ML estimates for known or invented materials (not calculations):

amorphous Hf0.9Sc0.1O1.95 on 4H-SiC by ML-r2SCAN with hybrid band edges (remark: a learned potential made the glass; this method failed a lab check) → electron barrier 0.9 eV
Si covered by Be0.9Y0.1O1.05 by ML-r2SCAN with hybrid band edges (remark: a learned potential made the glass; this method failed a lab check) → electron barrier 2.6 eV
amorphous Sc0.8Ti0.2O1.6 on monolayer WS2 by ML-r2SCAN with hybrid band edges (remark: a learned potential made the glass; this method failed a lab check) → electron barrier 1.7 eV
GaN covered by InO1.29N0.14 by ML-r2SCAN with hybrid band edges (remark: a learned potential made the glass; this method failed a lab check) → electron barrier -1.6 eV
amorphous Nd0.6B0.4O1.5 on GaN by ML-r2SCAN with hybrid band edges (remark: a learned potential made the glass; this method failed a lab check; 4f levels left out) → electron barrier 2.3 eV
4H-SiC covered by Ca2Ga2O5 by ML-r2SCAN with hybrid band edges (remark: a learned potential made the glass; this method failed a lab check) → electron barrier -0.6 eV
InAlAs2 covered by ScGaO3 by ML-r2SCAN with hybrid band edges (remark: a learned potential made the glass; this method failed a lab check) → electron barrier 0.9 eV
4H-SiC covered by Sm0.8Zr0.2O1.16N0.29 by ML-r2SCAN with hybrid band edges (remark: a learned potential made the glass; this method failed a lab check; 4f levels left out) → electron barrier -0.2 eV
GaN covered by HfO1.71P0.19 by ML-r2SCAN with hybrid band edges (remark: a learned potential made the glass; this method failed a lab check) → electron barrier 1.9 eV
Si covered by Ga0.7In0.3O1.5 by ML-r2SCAN with hybrid band edges (remark: a learned potential made the glass; this method failed a lab check) → electron barrier -1.1 eV
GaN covered by BaBeO2 by ML-r2SCAN with hybrid band edges (remark: a learned potential made the glass; this method failed a lab check) → electron barrier 1.5 eV
4H-SiC covered by Ga0.6Zn0.4O1.3 by ML-r2SCAN with hybrid band edges (remark: a learned potential made the glass; this method failed a lab check) → electron barrier -1.3 eV